Q: What does ML-r2SCAN+U and HSE06 give for Ba3Ge4(NbO4)6 (space group P-1)?
A: The IIR of the strongest band is 4973 km/mol.

Q: What does ML-r2SCAN+U and PBEsol+U give for CeVO3 (space group P21/c)?
A: The IIR of the strongest band is 825 km/mol.

Task: estimate the ML-r²SCAN result for Ba2CaWO6 (space group P21/c).
Answer: IIR of the strongest band 1503 km/mol

Task: estimate the ML-PBEsol+U result for Ni2SiO4 spinel.
Answer: IIR of the strongest band 2879 km/mol

Task: estimate the ML-r²SCAN result for Cu2InAlS4 (space group I-4).
Answer: IIR of the strongest band 803 km/mol

Task: estimate the ML-r²SCAN result for K2LiAlP2 (space group Cmce).
Answer: IIR of the strongest band 782 km/mol

Task: estimate the ML-r²SCAN result for Rb2KCuF6 (space group I4/m).
Answer: IIR of the strongest band 694 km/mol

Q: What does ML-r²SCAN give for Er2OS2 (space group P21/c)?
A: The IIR of the strongest band is 506 km/mol.

Q: What does ML-r²SCAN give for Ag2BaSiO4 (space group I-4)?
A: The IIR of the strongest band is 1671 km/mol.

Q: What does ML-r2SCAN+U and HSE06 give for AcZnF5 (space group C2/c)?
A: The IIR of the strongest band is 481 km/mol.

Task: estimate the ML-r2SCAN+U and HSE06 result for LiMnTiF6 (space group P321).
Answer: IIR of the strongest band 675 km/mol

Task: estimate the ML-r²SCAN result for RbNaNbOF5 (space group P4/nmm).
Answer: IIR of the strongest band 827 km/mol